Properties predicted by machine learning for possibly hypothetical materials (not first-principles results):

ML-r2SCAN gives a-ZrO2 with a Zr3Nb metal gate (remark: a learned potential made the glass) an unrelaxed W_sep of 4.1 J/m^2.
ML-r2SCAN predicts that a-ZrO2 with a CdTc metal gate (remark: a learned potential made the glass) has an unrelaxed W_sep of 0.7 J/m^2.
ML-r2SCAN gives a-ZrO2 with a Ti3Ir metal gate (remark: a learned potential made the glass) an unrelaxed W_sep of 4.2 J/m^2.
ML-r2SCAN predicts that a-ZrO2 with a Ni3Mo metal gate (remark: a learned potential made the glass) has an unrelaxed W_sep of 2.1 J/m^2.
ML-r2SCAN predicts that a-HfO2 with a Fe3Al metal gate (remark: a learned potential made the glass) has an unrelaxed W_sep of 2.3 J/m^2.
ML-r2SCAN gives crystalline ZrAlN2 on amorphous SiO2 (remark: a learned potential made the glass) an unrelaxed W_sep of 1.9 J/m^2.
ML-r2SCAN predicts that a-Al2O3 with a largely disordered AlIr metal gate (remark: a learned potential made the glass) has an unrelaxed W_sep of 2.7 J/m^2.
ML-r2SCAN gives a-SiO2 with a crystalline TaTiN2 metal gate (remark: a learned potential made the glass) an unrelaxed W_sep of 0.4 J/m^2.
ML-r2SCAN predicts that a-ZrO2 with a PbAg metal gate (remark: a learned potential made the glass) has an unrelaxed W_sep of 0.2 J/m^2.
ML-r2SCAN gives Ta3Ga on amorphous Al2O3 (remark: a learned potential made the glass) an unrelaxed W_sep of 1.7 J/m^2.
ML-r2SCAN gives a-HfO2 with a crystalline Zr3BaC4 metal gate, with 2 interfacial O atoms per nm² (remark: a learned potential made the glass) an unrelaxed W_sep of 3.2 J/m^2.
ML-r2SCAN predicts that a-Al2O3 with a Fe3Ir metal gate (remark: a learned potential made the glass) has an unrelaxed W_sep of 2.0 J/m^2.
ML-r2SCAN gives a-HfO2 with a Ga3Ni metal gate, with 4.5 interfacial O atoms per nm² (remark: a learned potential made the glass) an unrelaxed W_sep of 2.6 J/m^2.
ML-r2SCAN predicts that LaTi on amorphous SiO2 (remark: a learned potential made the glass) has an unrelaxed W_sep of 2.6 J/m^2.
ML-r2SCAN predicts that a-Al2O3 with a crystalline Mo3WC4 metal gate (remark: a learned potential made the glass) has an unrelaxed W_sep of 0.9 J/m^2.
ML-r2SCAN gives a-Al2O3 with a largely disordered TaNb metal gate, with 2 interfacial O atoms per nm² (remark: a learned potential made the glass) an unrelaxed W_sep of 2.9 J/m^2.